Calculated results with some random noise added

approximate HSE06 hybrid DFT predicts that Sn on Hf's site next to interstitial O in monoclinic HfO2 (P21/c) has an E_b for Sn_Hf⁰ + Oᵢ⁺ → (Sn_Hf–Oᵢ)⁺ (positive means attraction) of -0.09 eV.